Calculated results with some random noise added

Q: What does approximate hybrid DFT (HSE06) give for Mg on In's site next to a vacancy of In in bixbyite In2O3 [Ia-3]?
A: The binding energy (positive if they attract) (between neutral defects) is 1.26 eV.

Task: estimate the approximate DFT (r2SCAN) result for interstitial tantalum diffusion in diamond-cubic Si (q=+1, unpaired electrons: 2).
Answer: migration barrier (in all three dimensions) 2.35 eV

Q: What does approximate DFT (r2SCAN) give for vacancy-assisted diffusion of substitutional gold on cobalt sites in fluorite-type CoSi$_2$?
A: The migration barrier (in all three dimensions) is 2.42 eV.

Task: estimate the approximate DFT (r2SCAN) result for Sn migration by the vacancy mechanism in Ru [P63/mmc] (hcp, on Ru's site, paired with a vacancy of Ru).
Answer: migration barrier (at least along [1 0 0]) 2.94 eV

Task: estimate the approximate hybrid DFT (HSE06) result for Nb on Zr's site next to Y on Zr's site in monoclinic ZrO2 [P21/c].
Answer: binding energy (positive if they attract) (Fermi level at the conduction band's bottom) 0.18 eV

Q: What does approximate hybrid DFT (HSE06) give for interstitial hydrogen paired with fluorine substituting for oxygen in cubic Y$_2$O$_3$ [Ia-3, #206]?
A: The binding energy (positive if they attract) (F_O(+1) + H_i(-1) → F_O–H_i(0)) is 0.25 eV.

Task: estimate the approximate DFT (r2SCAN) result for interstitial lithium diffusion in ordered crystalline InGaZnO$_4$ (q=+1).
Answer: migration barrier (along [0 1 0]) 0.38 eV

Task: estimate the approximate DFT (r2SCAN) result for interstitial zirconium diffusion in bixbyite Sc$_2$O$_3$ (q=+4).
Answer: migration barrier (in all three dimensions) 2.75 eV